fcc Pt(100) grown on orthorhombic Mo2C(111) by ML-r2SCAN+rVV10 (remark: this method failed a lab check) → work per unit area to separate the interface into two free surfaces 5.0 J m-2